Neural-network predictions for real and hypothetical materials:

At the ML-r2SCAN+U+rVV10 level, K2AgCrCl6 [Fm-3m] shows a mean electron effective mass of 0.90 m_e.
At the ML-HSE06 level, As on Te's site in IrSbTe [P213] (remark: further charges may be stable) shows a transition level above valence band (0/-1) of 0.00 eV.
According to ML-r2SCAN+rVV10 with HSE06 band edges, W(110) deposited on polar orthorhombic hafnia-type ZrO₂(110) has an electron barrier of 1.67 eV.
According to ML-HSE06 with spin-orbit coupling where it matters, averaged at 300 K, over all directions, rhombohedral Ge₄BC₄P [No. 160] has a mean hole mass in HSE06 of 0.50 mₑ.
At the ML-r2SCAN+rVV10 with HSE06 band edges level, the ML SnSe/Ca₂N interface (remark: this method failed a lab check) shows an electron barrier of 0.65 eV.
According to ML-r2SCAN, the dilute limit of Hf doping in cubic iridium (Ir) [No. 225] has a heat of solution from its element of -2.50 eV.
At the ML-r2SCAN level, the a-SiO₂–Au₃Pd interface (remark: a learned potential made the glass; this method failed a lab check) shows an effective work function of 4.93 eV.
According to ML-r2SCAN, PdGe on AlAs(001) has an interface energy of 0.85 J/m².
According to ML-r2SCAN+rVV10, melt-quenched amorphous potassium-gallium-selenium-sulfur (23 at.% K, 8 at.% Ga, 39 at.% Se and 30 at.% S) (remark: a learned potential made the glass) has a Young's modulus of 16.6 GPa.
At the ML-r2SCAN level, Ti2GaC [P63/mmc] shows a phonon-limited resistivity at 300 K of 14.4 μΩ cm.
According to ML-r2SCAN, a stack with a mixed oxide of holmium (50%) and ytterbium (50%) between amorphous SiO₂ and amorphous HfO₂ (remark: a learned potential made the glass; this method failed a lab check; the HfO2 is largely crystalline) has a threshold shift of -0.318 V.
At the ML-DD-RSH-CAM level, interstitial H in Al2TiO5 [Cmcm] (remark: further charges may be stable) shows a transition level above valence band (0/-1) of 5.56 eV.